Machine-learning estimates, not calculations

compound	space group	case	theory	E$_b$ ((Mo$_{Hf}$-Sc$_{Hf}$)$^{2-}$ formed from Mo$_{Hf}^{1-}$ + Sc$_{Hf}^{1-}$, energy released on pairing) [eV]
monoclinic hafnium dioxide	P2$_1$/c, No. 14	complex formed by molybdenum on the hafnium site and scandium on the hafnium site	ML-predicted DFT-HSE06	-0.19